All values below are estimates from a machine-learned model of what the named method would give, not calculations or measurements. Some random noise has been added.

In this work, the pair binding energy (energy of the isolated neutral defects minus that of the neutral pair) for one Ag atom in an interstitial position as a nearest neighbour of N occupying one O site in hafnon, HfSiO4 at the ML-HSE06 level is 5.1 eV.
[ML-HSE06] The pair stabilization energy (energy saved by combining two neutral defects into a neutral complex) for substitutional Pt on the In site in the first coordination shell of the Co-on-Ga substitution in In0.5Ga0.5As, with In and Ga in alternate (001) planes (the real alloy is mostly random) is about 0.3 eV.
The ML-HSE06 defect-defect binding energy for the nearest-neighbour configuration of an extra Mn atom between lattice sites and one As atom in place of a host Y atom in bixbyite Y2O3 (remark: all defects neutral) is 2.7 eV.
For reference, the ML-HSE06 complex binding energy (sum of the two neutral formation energies minus that of the neutral pair) for Ru at an interstitial site immediately neighbouring Zr at an interstitial site in CaF2 is 1.22 eV.
For the complex binding energy (sum of the two neutral formation energies minus that of the neutral pair) of a complex of a single Ta interstitial and a single Sc interstitial at nearest-neighbour separation in wurtzite GaN, ML-HSE06 yields 0.76 eV.
In the case of Br occupying one F site immediately neighbouring one W atom in an interstitial position in fluorite CaF2, the neutral binding energy (referenced to the two isolated neutral defects, positive if pairing is favoured) from ML-HSE06 is -0.4 eV.
For the N interstitial paired with an interstitial Na atom at nearest-neighbour distance in Ga2O3 (C2/m), the ML-HSE06 association energy (energy released on pairing, with all species neutral) is about 2.8 eV.
